ML-r2SCAN+rVV10 gives amorphous SnInAlO$_x$ (Sn:In:Al = 43:38:19) (remark: a learned potential made the glass) a density ρ of 6.21 g/cm³.
ML-r2SCAN+rVV10 gives amorphous Sn63Zr19Mg18 oxide (remark: a learned potential made the glass) a density ρ of 5.91 g/cm³.
ML-r2SCAN gives amorphous Ni–Ta–B (89 at.% Ni, 4 at.% Ta and 7 at.% B) (remark: a learned potential made the glass) a density ρ of 9.46 g/cm³.
ML-r2SCAN+rVV10 gives amorphous PInSiZnO$_x$ (P:In:Si:Zn = 54:21:16:9) (remark: a learned potential made the glass) a density ρ of 3.39 g/cm³.